ML-r²SCAN gives Mg5Ru2Ag [Pbam, orthorhombic] a 450 nm reflectance of 50.2 %. ML-r²SCAN gives MgNiSi2 [Cmcm, orthorhombic] a minimum unscreened plasma energy over polarizations of 4.53 eV.